non-crystalline YWFe (atomic ratio Y:W:Fe = 61:26:13); ML-r²SCAN (remark: a learned potential made the glass; the modulus is about 15% above a fully relaxed glass's); Young's modulus 50.8 GPa
amorphous Ti52Ga31Zn17 oxide; ML-r²SCAN+rVV10 (remark: a learned potential made the glass); Young's modulus 112 GPa
C:H glass (62 at.% C and 38 at.% H, mass density 1.629 g cm⁻³); ML-r²SCAN+rVV10 (remark: a learned potential made the glass); Young's modulus 81 GPa
TaGeSbSe glass (atomic ratio Ta:Ge:Sb:Se = 42:21:23:14); ML-r²SCAN+rVV10 (remark: a learned potential made the glass); Young's modulus 78 GPa
amorphous La47Zr22Al18Hf13 oxynitride with 46% N; ML-r²SCAN+rVV10 (remark: a learned potential made the glass); Young's modulus 100 GPa
Si–Al–O–N glass (34.1 at.% Si, 7.5 at.% Al, 16.4 at.% O and 42.1 at.% N); ML-r²SCAN+rVV10 (remark: a learned potential made the glass); Young's modulus 210 GPa
amorphous W95Nb5 at 1.536 g/cm³; ML-r²SCAN+rVV10 (remark: a learned potential made the glass); Young's modulus 179 GPa
BiSe glass (atomic ratio Bi:Se = 34:66); ML-r²SCAN+rVV10 (remark: a learned potential made the glass); Young's modulus 22.2 GPa
AlTeSe glass (atomic ratio Al:Te:Se = 13:53:34); ML-r²SCAN+rVV10 (remark: a learned potential made the glass); Young's modulus 20.1 GPa
amorphous Al43Hf27Ti21Nb9 oxide; ML-r²SCAN+rVV10 (remark: a learned potential made the glass); Young's modulus 141 GPa
TaTeSe glass (atomic ratio Ta:Te:Se = 54:29:17); ML-r²SCAN+rVV10 (remark: a learned potential made the glass); Young's modulus 61 GPa
Ca33.1La13.5O53.4 glass; ML-r²SCAN+rVV10 (remark: a learned potential made the glass); Young's modulus 69 GPa
Al33.2La3.5P2.3O60.9 glass; ML-r²SCAN+rVV10 (remark: a learned potential made the glass); Young's modulus 131 GPa
amorphous Mo77Ti23; ML-r²SCAN (remark: a learned potential made the glass; the modulus is about 15% above a fully relaxed glass's); Young's modulus 140 GPa
non-crystalline MoCuCoIn (atomic ratio Mo:Cu:Co:In = 37:29:19:15); ML-r²SCAN (remark: a learned potential made the glass; the modulus is about 15% above a fully relaxed glass's); Young's modulus 110 GPa
W23.5Si2O74.5 glass; ML-r²SCAN+rVV10 (remark: a learned potential made the glass); Young's modulus 39.3 GPa
Si–Mg–O–N glass (29.2 at.% Si, 8.7 at.% Mg, 52.2 at.% O and 9.9 at.% N); ML-r²SCAN+rVV10 (remark: a learned potential made the glass); Young's modulus 99 GPa
Si–Al–La–O–N glass (23.4 at.% Si, 9.9 at.% Al, 6.3 at.% La, 38.6 at.% O and 21.7 at.% N); ML-r²SCAN+rVV10 (remark: a learned potential made the glass); Young's modulus 126 GPa
Si–Al–O–N glass (29.5 at.% Si, 13.3 at.% Al, 13.7 at.% O and 43.5 at.% N); ML-r²SCAN+rVV10 (remark: a learned potential made the glass); Young's modulus 218 GPa
amorphous Zr50Ta50 oxide; ML-r²SCAN+rVV10 (remark: a learned potential made the glass); Young's modulus 114 GPa
amorphous As20Se55S25; ML-r²SCAN+rVV10 (remark: a learned potential made the glass); Young's modulus 12.1 GPa
Al24.1Nb11.3O64.5 glass; ML-r²SCAN+rVV10 (remark: a learned potential made the glass); Young's modulus 128 GPa
non-crystalline NiCoPt (atomic ratio Ni:Co:Pt = 69:16:15); ML-r²SCAN (remark: a learned potential made the glass; the modulus is about 15% above a fully relaxed glass's); Young's modulus 131 GPa
non-crystalline HfSb (atomic ratio Hf:Sb = 65:35); ML-r²SCAN+rVV10 (remark: a learned potential made the glass); Young's modulus 96 GPa
amorphous Al52Y37Si11 oxide; ML-r²SCAN+rVV10 (remark: a learned potential made the glass); Young's modulus 118 GPa
GeSbTe glass (atomic ratio Ge:Sb:Te = 73:20:7); ML-r²SCAN+rVV10 (remark: a learned potential made the glass); Young's modulus 57 GPa
amorphous Si71Hf29 oxynitride with 30% N; ML-r²SCAN+rVV10 (remark: a learned potential made the glass); Young's modulus 120 GPa
Nb21.1Ga7.1Ti2.8O69 glass; ML-r²SCAN+rVV10 (remark: a learned potential made the glass); Young's modulus 73 GPa
non-crystalline CoZrNbB (atomic ratio Co:Zr:Nb:B = 63:6:6:25); ML-r²SCAN (remark: a learned potential made the glass; the modulus is about 15% above a fully relaxed glass's); Young's modulus 188 GPa
La–Hf–Al–Si–O–N glass (31.3 at.% La, 5.6 at.% Hf, 3.9 at.% Al, 2.6 at.% Si, 31.1 at.% O and 25.5 at.% N); ML-r²SCAN+rVV10 (remark: a learned potential made the glass); Young's modulus 84 GPa
Si19.5B16.6O63.9 glass; ML-r²SCAN+rVV10 (remark: a learned potential made the glass); Young's modulus 40.9 GPa
GaAgSe glass (atomic ratio Ga:Ag:Se = 23:17:60); ML-r²SCAN+rVV10 (remark: a learned potential made the glass); Young's modulus 32.1 GPa